| Crystal | Symmetry | System | Method | Remark | Result |
|---|---|---|---|---|---|
| K2GeOS2 | C2/m, no. 12 | - | ML-r2SCAN+rVV10 | - | hole mass 2.85 mₑ |
| MgTi15C8N8 | P1 | (001) surface | ML-r²SCAN | - | E_ads(F) from r2SCAN -1.31 eV |
| Al0.63Ba0.16Si0.15Sr0.06O1.465 glass | - | - | ML-r2SCAN+rVV10 | a learned potential made the glass | gravimetric density 3.47 g cm⁻³ |
| amorphous As18Ge27Ga13S42 | - | - | ML-r2SCAN+D3 | a learned potential made the glass | formation energy E_f -0.25 eV per atom |
| B17N28Na39O16 glass (2.638 g/cc) | - | - | ML-r²SCAN | a learned potential made the glass | static dielectric constant 9.4 |
| a-ZrO2 covered by crystalline MoHfAu2 | - | - | ML-r²SCAN | a learned potential made the glass; this method failed a lab check | effective work function (EWF) 3.92 eV |
| Pt6AlSi2 | P-62m, no. 189 | (30-32) surface plane | ML-r²SCAN | - | surface energy σ 1.54 J m-2 |
| C15H14FeO4 | P3m1 | - | ML-HSE | - | high-frequency dielectric constant 2.78 |
| a-Al2O3 covered by crystalline CuRh, with 7 O/nm² at the interface | - | - | ML-r²SCAN | a learned potential made the glass; this method failed a lab check | effective work function (EWF) 6.37 eV |
| Sr(O2)5 | P4/mmm, no. 123 | - | ML-r2SCAN+rVV10 | - | electron effective mass 3.6 mₑ |
| amorphous SiO2/HfO2 with an oxide layer of 50% Mg and 50% Tc | - | - | ML-r²SCAN | a learned potential made the glass; this method failed a lab check; the HfO2 is largely crystalline | threshold voltage shift ΔVth -0.295 V |
| Ge(SeO3)2 | P2_1/c, no. 14 | Ge_Se center | ML-HSE | further charges may be stable | transition level ε(0/-) measured from the VBM 3.69 eV |
| YbSb21C3N3 | C2/m, no. 12 | - | ML-r2SCAN+rVV10, quasi-harmonic to first order | - | direction-averaged linear expansion coefficient αL(300 K) computed with the r2SCAN functional 12.0 ppm/°C |
| rhodium ditelluride/single-layer WSSe (Se side down) | - | - | ML-r2SCAN+rVV10 with HSE06 band edges | this method failed a lab check | n-type Schottky barrier height 1.48 eV |
| NaNpFeWO6 | P2_1, no. 4 | - | ML-r2SCAN+U | - | electron effective mass 10.3 mₑ |
| ZnNi4O8 | R-3m, no. 166 | (10-14) surface plane | an ML model of the study of adsorption in HSE06+D4 (starting from r2SCAN's structures) | - | OH adsorption energy (HSE06+D4) 0.75 eV |